Surrogate-model predictions

Crystal & Functional & Remark & Interfacial work of separation [J m⁻²] \\
\hline
NbAs (103) [I4₁md]/Li₃N (101̄0) [P6/mmm] stack & ML-predicted r2SCAN+rVV10 & this method failed a lab check: work of separation & 1.7 \\